Learned estimates of DFT results for possibly hypothetical materials (not calculations).

Task: estimate the ML-r2SCAN+rVV10 result for a (001)-oriented monoclinic Cs<sub>2</sub>GeTe<sub>4</sub> surface (C2/m) (from the bulk band edges).
Answer: E<sub>vac</sub> − E<sub>VBM</sub> 4.34 eV

Task: estimate the ML-r2SCAN meta-GGA result for largely disordered Lu3Nb on amorphous ZrO2 with 4.5 O/nm² between them (remark: a learned potential made the glass; this method failed a lab check).
Answer: effective gate work function φ<sub>m</sub>,eff 3.45 eV

Task: estimate the ML-r2SCAN meta-GGA result for Zr<sub>0.61</sub>Hf<sub>0.2</sub>Nb<sub>0.19</sub>O<sub>0.838</sub>N<sub>0.838</sub> glass (remark: a learned potential made the glass).
Answer: DC dielectric constant 29.3

Q: What does ML-r2SCAN with HSE06 band edges give for β-Ga<sub>2</sub>O<sub>3</sub>(010) covered by In (remark: this method failed a lab check)?
A: The electron Schottky barrier is 0.79 eV.

Q: What does ML-r2SCAN meta-GGA give for orthorhombic Y<sub>3</sub>ReO<sub>7</sub> (C222<sub>1</sub>)?
A: The effective mass of a hole (m*<sub>h</sub>) is 2.98 mₑ.

Q: What does ML-r2SCANh give for orthorhombic Cd<sub>3</sub>PI<sub>3</sub> (Cmc2<sub>1</sub>)?
A: The static dielectric constant ε<sub>0</sub> is 9.1.

Task: estimate the ML-r2SCAN with HSE06 band edges result for Ge(111) covered by Eu (remark: this method failed a lab check).
Answer: electron Schottky barrier 0.51 eV

Q: What does ML-r2SCAN+D3 give for Ge<sub>10</sub>As<sub>38</sub>Se<sub>9</sub>S<sub>43</sub> glass (remark: a learned potential made the glass)?
A: The ΔE<sub>f</sub> is -0.09 eV atom⁻¹.

Q: What does ML-r2SCAN+rVV10 give for orthorhombic Zn<sub>2</sub>BiSbS<sub>2</sub> (Cmc2<sub>1</sub>) (temperature: 300)?
A: The direction-averaged phonon thermal conductivity of the isotopically pure crystal at 300 K from the Boltzmann transport equation with r2SCAN is 4.2 W/m-K.

Q: What does ML-r2SCAN+rVV10 give for tetragonal AgCa<sub>2</sub>AlS<sub>4</sub> (I-42m)?
A: The bulk modulus is 57 GPa.

Q: What does ML-r2SCAN meta-GGA give for Ge(001) covered by Pd<sub>3</sub>B?
A: The interface energy per unit area is 0.11 J/m².

Task: estimate the ML-r2SCAN meta-GGA result for Sc2GaZn3Ge4 (P-4m2).
Answer: plasma frequency ω<sub>p</sub> 4.62 eV

Task: estimate the ML-r2SCAN+rVV10 result for Si<sub>65</sub>C<sub>19</sub>N<sub>16</sub> glass (ρ = 1.997 g/cm³) (remark: a learned potential made the glass).
Answer: tensile modulus 97 GPa

Task: estimate the ML-HSE06 on a learned potential's paths result for S migration by the vacancy mechanism in GeSb4S7 (P4/mbm) (charge: -2, path: the easiest).
Answer: migration energy 0.64 eV

Task: estimate the ML-r2SCAN+rVV10 with HSE06 band edges result for F-43m ZnTe(111)B on P63mc ZnS(0001)A [4H polytype], fit 2.
Answer: band offset VBM(ZnTe) − VBM(ZnS) 1.20 eV

Q: What does ML-r2SCAN meta-GGA give for the neutral point defect V<sub>N</sub> in cubic Zr<sub>13</sub>Pa<sub>3</sub>N<sub>16</sub> (Pm-3m) (N-rich chemical potentials)?
A: The formation energy is 2.45 eV.